props['K2Zn(GeSe3)2']['ML-estimated band gap'] = '2.3 eV'